These calculated values have been blurred a little, so none is exact.

Within the approximate HSE06 hybrid DFT approximation, the E_bind for Fermi level at the valence band maximum (isolated defects minus complex) for the nitrogen–vacancy complex (NC–VSi) in 4H-carborundum (remark: N_C–v_Si can rearrange into a lower defect; v_Si can rearrange into a lower defect) takes the value about 0.75 eV.
Property: E_bind for Zn_In′ + Vac_In• ⇌ (Zn_In–Vac_In)× (isolated defects minus complex); system: the zinc–vacancy complex (ZnIn–VIn) in bixbyite diindium trioxide (Ia-3, no. 206) (remark: the host may rearrange around Zn_In–v_In(0); the host may rearrange around v_In(+1)); approximate PBE0 value: 1.07 eV.
Approximate HSE06 hybrid DFT E_bind for Fermi level at the conduction band minimum (isolated defects minus complex) for Mg on Al's site next to interstitial H in theta-Al2O3 (C2/m): -0.39 eV.
Result for the calcium–lutetium complex (CaHf–LuHf) in monoclinic hafnium(IV) oxide (P21/c, no. 14), approximate r2SCAN meta-GGA level, E_bind for Ca_Hf′′ + Lu_Hf′ ⇌ (Ca_Hf–Lu_Hf)′′′ (isolated defects minus complex): about -0.07 eV.
At the approximate HSE06 hybrid DFT level, the E_bind for Fermi level in the middle of the gap (isolated defects minus complex) for F on O's site next to a vacancy of La in rhombohedral LaAlO3 (R-3c) is 0.56 eV.
Result for a vacancy of Al next to a vacancy of O in θ-Al2O3 (C2/m), approximate PBE0 level, E_bind for Vac_Al′ + Vac_O•• ⇌ (Vac_Al–Vac_O)• (isolated defects minus complex): about 2.3 eV.
